Estimated by a model fitted to DFT

ML-HSE predicts that the nitrogen–sulfur complex (N_i–S_Sb) in cubic GaSb has a binding energy of the complex (isolated defects minus complex) for (S_Sb–N_i)^0 formed from S_Sb^+ + N_i^- of 0.95 eV.

ML-HSE predicts that the niobium–carbon complex (NbSi–CO) in quartz (SiO2) in P3221, trigonal has a binding energy of the complex (isolated defects minus complex) for (C_O–Nb_Si)^3+ formed from C_O^2+ + Nb_Si^+ of -0.77 eV.

surrogate HSE gives the carbon–vacancy complex (C_i–V_N) in wurtzite AlN in P63mc, hexagonal a binding energy of the complex (isolated defects minus complex) for E_F at the VBM of -2.33 eV.

ML-HSE gives Cd on Mg's site next to Na on Mg's site in MgO in Fm-3m a binding energy of the complex (isolated defects minus complex) for neutral pair from neutral constituents of 1.14 eV.

surrogate HSE predicts that Ta on Ga's site next to interstitial Be in wurtzite GaN in P63mc has a binding energy of the complex (isolated defects minus complex) for E_F at the VBM of -1.7 eV.

ML-HSE predicts that the indium–beryllium complex (InC–BeSi) in 4H-SiC has a binding energy of the complex (isolated defects minus complex) for E_F at the CBM of -0.2 eV.

ML-predicted HSE gives the gallium–iron complex (GaW–FeW) in 2H-WS2 a binding energy of the complex (isolated defects minus complex) for E_F at midgap of 0.03 eV.

ML-estimated HSE predicts that the gallium–carbon complex (GaO–CO) in wurtzite BeO has a binding energy of the complex (isolated defects minus complex) for (C_O–Ga_O)^0 formed from C_O^0 + Ga_O^0 of 3.58 eV.

ML-predicted HSE predicts that interstitial Fe next to interstitial Ga in InGaZnO4 in P2/m (an ordered alloy) has a binding energy of the complex (isolated defects minus complex) for (Fe_i–Ga_i)^5+ formed from Fe_i^2+ + Ga_i^3+ of -1.42 eV.

estimated HSE predicts that the manganese–magnesium complex (Mn_i–Mg_In) in c-In2O3 has a binding energy of the complex (isolated defects minus complex) for (Mg_In–Mn_i)^3+ formed from Mg_In^0 + Mn_i^3+ of 2.04 eV.

surrogate HSE predicts that a defect pair of vanadium at an interstitial site and a sodium-for-hafnium substitution in monoclinic HfO2 has a binding energy of the complex (isolated defects minus complex) for (Na_Hf–vanadium_i)^- formed from Na_Hf^3- + vanadium_i^2+ of 2.32 eV.

estimated HSE gives Ga on Sn's site next to Ti on Sn's site in α-SnO in P4/nmm a binding energy of the complex (isolated defects minus complex) for (Ga_Sn–Ti_Sn)^+ formed from Ga_Sn^+ + Ti_Sn^0 of -0.01 eV.